# Machine-learning estimates (not simulated directly)

Within ML-r2SCAN+rVV10, amorphous Nb$_{0.93}$B$_{0.07}$O$_{2.08}$N$_{0.23}$ (remark: a learned potential made the glass) is found to have a Young's modulus of 78 GPa. tetragonal Cr$_{12}$InLa$_4$Y$_7$ (P4/m, no. 83) was studied in ML-r²SCAN, where its Drude plasma frequency equals 1.73 eV.